ML estimates for known or invented materials (not calculations).

compound; space group; theory; result
AuRhY2; P21/m, monoclinic; ML-r²SCAN; minimum Drude plasma frequency over polarization directions 3.16 eV
Tl2PbHfS4; C2/c; ML-r²SCAN+rVV10 and r²SCAN; polaron mass for holes 0.41 m0